Predictions of a model fitted to DFT for known or invented materials

We ran ML-DFT (r2SCAN) on GaCo4Mn2Si (R-3m) and found that its Poisson's ratio (μ) is 0.273.